ML-r2SCAN+rVV10 gives YH₂(111) (Fm-3m) on top of SrMg₂As₂(0001) (P-3m1), coincidence cell 2 (remark: this method failed a lab check) a work of interfacial separation of 0.82 J m-2. ML-r2SCAN+rVV10 gives Ta(110) (Im-3m) on top of Pd₃Sn(111) (Pm-3m) (remark: this method failed a lab check) a work of interfacial separation of 4.14 J m-2. ML-r2SCAN+rVV10 predicts that SrTe(100) (Fm-3m) on top of ZnO(11-20) (P6₃mc) (remark: this method failed a lab check) has a work of interfacial separation of 0.82 J m-2. ML-r2SCAN+rVV10 gives I4/mmm La2O2Te(102) on R-3m RbSmSe2(0001) (remark: this method failed a lab check) a work of interfacial separation of 0.32 J m-2. ML-r2SCAN+rVV10 predicts that Cmcm CaAg(001) on Fd-3m Ge(100) (remark: this method failed a lab check) has a work of interfacial separation of 1.93 J m-2. ML-r2SCAN+rVV10 gives LuNbO₄(110) (C2/c) on top of Ba₂CaWO₆(001) (I4/m) (remark: this method failed a lab check) a work of interfacial separation of 1.90 J m-2. ML-r2SCAN+rVV10 predicts that Pm-3m SrZrO3(110) on F-43m VFeSb(100) (remark: this method failed a lab check) has a work of interfacial separation of 1.67 J m-2. ML-r2SCAN+rVV10 predicts that P-3m1 SrMg2As2(0001) on P63/mmc PtSn(10-11) (remark: this method failed a lab check) has a work of interfacial separation of 1.86 J m-2. ML-r2SCAN+rVV10 predicts that P-3m1 CaZn2P2(0001) on Pmc21 AlGaN2(100) [wurtzite (11-20)] (remark: this method failed a lab check) has a work of interfacial separation of 1.51 J m-2. ML-r2SCAN+rVV10 gives PtGe(101) (Pnma) on top of InSb(110) (F-43m) (remark: this method failed a lab check) a work of interfacial separation of 1.40 J m-2. ML-r2SCAN+rVV10 gives MgTiO₃(10-14) (R-3) on top of CuInSe₂(101) (I-42d) (remark: this method failed a lab check) a work of interfacial separation of 0.59 J m-2. ML-r2SCAN+rVV10 gives TaMoN(001) (P4/nmm) on top of SrZrO₃(010) (Pnma) (remark: this method failed a lab check) a work of interfacial separation of 2.36 J m-2. ML-r2SCAN+rVV10 predicts that W(110) (Im-3m) on top of AlN(0001)B (P6₃mc), coincidence cell 2 (remark: this method failed a lab check) has a work of interfacial separation of 3.86 J m-2. ML-r2SCAN+rVV10 predicts that P63/mmc Pr(0001) on P213 ZrOS(110) (remark: this method failed a lab check) has a work of interfacial separation of 1.95 J m-2. ML-r2SCAN+rVV10 gives SrHCl(001) (P4/nmm) on top of Rb₂S(110) (Fm-3m), coincidence cell 2 (remark: this method failed a lab check) a work of interfacial separation of 0.27 J m-2. ML-r2SCAN+rVV10 predicts that Ti₂O(0001) (P-3m1) on top of CoSi(111) (P2₁3) (remark: this method failed a lab check) has a work of interfacial separation of 5.08 J m-2. ML-r2SCAN+rVV10 gives Pnma CaZrO3(001) on P63/mmc Ti3Al(0001) (remark: this method failed a lab check) a work of interfacial separation of 2.73 J m-2. ML-r2SCAN+rVV10 predicts that AuSn(10-10) (P6₃/mmc) on top of AgYTe₂(100) (P-42₁m) (remark: this method failed a lab check) has a work of interfacial separation of 0.62 J m-2. ML-r2SCAN+rVV10 gives Nb₅N₆(10-12) (P6₃/mcm) on top of HfO₂(110) (Pca2₁), coincidence cell 2 (remark: this method failed a lab check) a work of interfacial separation of 2.32 J m-2. ML-r2SCAN+rVV10 predicts that Pt(100) (Fm-3m) on top of MgCu₂(100) (Fd-3m) (remark: this method failed a lab check) has a work of interfacial separation of 4.35 J m-2. ML-r2SCAN+rVV10 gives PdCu₃(110) (Pm-3m) on top of Ag₂ZnSnS₄(001) (I-42m) (remark: this method failed a lab check) a work of interfacial separation of 1.68 J m-2. ML-r2SCAN+rVV10 gives ScNbO₄(010) (P2/c) on top of Mg₄Ta₂O₉(0001) (P-3c1) (remark: this method failed a lab check) a work of interfacial separation of 1.46 J m-2. ML-r2SCAN+rVV10 predicts that SrCaSi(001) (Pnma) on top of Sb₂Te₃(0001) (R-3m) (remark: this method failed a lab check) has a work of interfacial separation of 0.91 J m-2. ML-r2SCAN+rVV10 gives R-3m HgIn(01-12) on Fd-3m Ge(100) (remark: this method failed a lab check) a work of interfacial separation of 1.37 J m-2. ML-r2SCAN+rVV10 gives NaCl(100) (Fm-3m) on top of K₂S₃(110) (Cmc2₁), coincidence cell 2 (remark: this method failed a lab check) a work of interfacial separation of 0.19 J m-2. ML-r2SCAN+rVV10 predicts that Cd(0001) (P6₃/mmc) on top of ScPtSb(110) (F-43m) (remark: this method failed a lab check) has a work of interfacial separation of 1.33 J m-2. ML-r2SCAN+rVV10 gives BaF₂(110) (Fm-3m) on top of Cu₂O(111) (Pn-3m) (remark: this method failed a lab check) a work of interfacial separation of 0.78 J m-2. ML-r2SCAN+rVV10 gives Pm-3m PrHg(100) on I4/mmm Ba2ZrS4(001) (remark: this method failed a lab check) a work of interfacial separation of 1.27 J m-2. ML-r2SCAN+rVV10 gives Tl(10-10) (P6₃/mmc) on top of TiSi(210) (Pnma) (remark: this method failed a lab check) a work of interfacial separation of 1.22 J m-2. ML-r2SCAN+rVV10 gives ScRh₃(111) (Pm-3m) on top of BaTiO₃(100) (P4mm) (remark: this method failed a lab check) a work of interfacial separation of 2.38 J m-2. ML-r2SCAN+rVV10 predicts that Rb₂CaH₄(001) (I4/mmm) on top of Sb(0001) (R-3m) (remark: this method failed a lab check) has a work of interfacial separation of 0.23 J m-2. ML-r2SCAN+rVV10 gives BaTiO₃(110) (P4mm) on top of ZnSb₂O₆(100) (P4₂/mnm) (remark: this method failed a lab check) a work of interfacial separation of 1.76 J m-2.